Estimates, from a fitted model

For each compound: ML-estimated Debye temperature θ_D [K]; ML-estimated volume per atom [Å³/atom]; ML-estimated coefficient of thermal expansion [10⁻⁶/K]; ML-estimated energy of formation [eV/atom]; ML-estimated total thermal conductivity [W/(cm K)]
YAg5 230 19.2 17.0 -0.18 0.51
Sr2CuTe0.81W0.19O6 400 12.5 10.9 -2.23 0.0251
Si3As5 290 21 13.9 -0.13 0.108
TiGeO4 (space group I4_1/amd, no. 141) 610 10.8 6.2 -2.57 0.064
CuRh 360 12.8 11.5 0.03 0.59
ErMn6Ga2.02C3.98 480 11.7 10.7 -0.24 0.064
Ce2In9Ti3As7 (space group P-6) 230 23 14.7 -0.62 0.0147
Lu14Cu3 180 26 11.4 -0.13 0.095
Ba3FeO9V2 380 14.2 10.0 -2.85 0.0225
YbAl2Hg2 (space group P-3m1) 210 22 18.1 -0.38 0.290
BiCoOS 240 16.7 13.2 -0.77 0.0425
SiNiO3 660 10.1 10.0 -2.38 0.071
cesium trifluorozincate 270 17.1 20.6 -2.86 0.0201
Mn2.66Co0.04B2Rh4.96 360 12.2 11.2 -0.42 0.137
K2AlP2 260 27 24.9 -0.72 0.0190
Pd0.91Ni0.09 (space group Fm-3m) 290 14.5 12.6 -0.02 0.67
NiAsS3 (space group C2/m, no. 12) 250 18.8 14.0 -0.33 0.0380
V0.2Ta0.8 250 17.3 7.2 -0.01 0.313
Pr0.9212Ho0.0588Sb0.81Te1.21 220 30 14.7 -1.34 0.067
Al1.01B0.0248Co0.4703Ni0.495 540 12.0 12.2 -0.60 0.427
Ca(NiSe)2 270 18.1 17.3 -0.87 0.090
B2Ir2W (space group Cc, no. 9) 270 11.1 6.5 -0.30 0.142
TaCo 330 14.1 8.1 -0.23 0.210
Re2Ru4Se8 230 18.9 11.3 -0.38 0.0227